Compound & Space group & Method & Compression modulus [GPa] \\
\hline
Ba4AlBi8 & No. 25 & ML-DFT (r2SCAN) & 31.2 \\
KAmSnO4 & P-421m & ML-DFT (r2SCAN) & 89 \\
Er2Ni2Pb & P2/m & ML-DFT (r2SCAN) & 86 \\
Nb$_7$LaPd$_3$ & R3m & ML-r²SCAN+rVV10 & 157 \\